# Properties predicted by machine learning for known or invented materials (not simulated directly)

At the ML-r2SCAN with HSE06 band edges level, O_N in pyrite PtN2 (remark: further charges may be stable) shows a transition level above valence band (+1/0) of 1.61 eV.